Estimated by a model fitted to DFT

[ML-estimated r2SCAN+rVV10] Fd-3m YRh2(111)/P-3m1 Pr2O2S(0001) (remark: this method failed a lab check: work of separation): work of separation = 1.61 J/m²
[ML-estimated r2SCAN+rVV10] R-3m NaLuS2(10-14)/Fm-3m Mg2Si(111): work of separation = 0.79 J/m²